Machine-learning estimates for known or invented materials:

## cubic Li2O(111)/cubic Si(100) heterostructure
ML-r2SCAN+rVV10 with HSE06 band edges results
valence-band edge of the film above that of the substrate: -2.76 eV

## C67Nb33 glass (2.547 g/cc)
ML-r2SCAN+rVV10 results
remark: a learned potential made the glass
Young's modulus of elasticity: 273 GPa